Properties predicted by machine learning for real and hypothetical materials.

Formula & Space group & System & Functional & Remark & Result \\
\hline
Mg2ZnSb2 & P3m1, no. 156 & V_Sb, growth conditions giving the lowest defect formation energy & ML-r2SCAN with HSE06 band edges & further charges may be stable & defect formation energy at mid-gap 1.66 eV \\
Ca2Te5 & C2/m, no. 12 & Ni_i & an ML model of the study of a defect (r2SCAN+rVV10, against HSE06's band edges) & further charges may be stable & defect formation energy at mid-gap under the most favorable growth conditions 1.11 eV \\
C28H34 & P-1 & N on C's site, in the growth that favours it most & ML-r2SCAN with HSE06 band edges & further charges may be stable & defect formation energy at mid-gap 1.66 eV \\
AgAlTe2 & I-42d & interstitial Ag, in the growth that favours it most & ML-r2SCAN+rVV10 with HSE06 band edges & further charges may be stable & defect formation energy at mid-gap 1.27 eV \\
CsDySe2 & P-43m, no. 215 & Ca_i & an ML model of the study of a defect (r2SCAN+rVV10, against HSE06's band edges) & further charges may be stable & defect formation energy at mid-gap under the most favorable growth conditions 1.04 eV \\
BeZnO2 & P-4m2, no. 115 & V_Be, growth conditions giving the lowest defect formation energy & ML-r2SCAN with HSE06 band edges & further charges may be stable & defect formation energy at mid-gap 2.58 eV \\
BaCr2SnS5 & C2/m, no. 12 & Cr_Ba, growth conditions giving the lowest defect formation energy & ML-r2SCAN+rVV10 with HSE06 band edges & further charges may be stable & defect formation energy at mid-gap 1.70 eV \\
ordered Cd0.25Zn0.75S & I-42m, no. 121 & P_S & an ML model of the study of a defect (r2SCAN, against HSE06's band edges, with one trapped carrier's self-interaction removed) & further charges may be stable & defect formation energy at mid-gap under the most favorable growth conditions 0.92 eV \\
Ba2LaSbO6 & R-3, no. 148 & Rb_Ba, growth conditions giving the lowest defect formation energy & ML-r2SCAN with HSE06 band edges & further charges may be stable & defect formation energy at mid-gap -0.86 eV \\
Bi6WO12 & R-3 & Tm on W's site, in the growth that favours it most & ML-r2SCAN+rVV10 with HSE06 band edges & further charges may be stable & defect formation energy at mid-gap 0.70 eV \\
YCuO2 & P63/mmc, no. 194 & S_O, growth conditions giving the lowest defect formation energy & ML-r2SCAN with HSE06 band edges & further charges may be stable & defect formation energy at mid-gap 2.38 eV \\
ordered Be2ZnSe2.25S0.75 & P-1, no. 2 & Zn_i, growth conditions giving the lowest defect formation energy & ML-r2SCAN with HSE06 band edges & further charges may be stable & defect formation energy at mid-gap 3.10 eV \\